Machine-learning estimates, not calculations

crystal, symmetry, case, functional, migration barrier [eV]
HfO2, Pca21, "N migration by the interstitial mechanism, polar orthorhombic, charge -1", estimated hybrid DFT (HSE06), 1.03